Crystal	Method	Remark	Density [g/cm³]
glassy iron-cobalt-boron (71 at.% Fe, 13 at.% Co and 16 at.% B)	ML-DFT-r2SCAN	a learned potential made the glass	7.57
arsenic-antimony-sulfur glass (20 at.% As, 16 at.% Sb and 64 at.% S)	ML-r²SCAN+rVV10	a learned potential made the glass	3.40
germanium-arsenic-selenium glass (16 at.% Ge, 55 at.% As and 29 at.% Se)	ML-r²SCAN+rVV10	a learned potential made the glass	4.62
Nb-Zr-O glass (cation ratio Nb:Zr = 66:34)	ML-r²SCAN+rVV10	a learned potential made the glass	4.72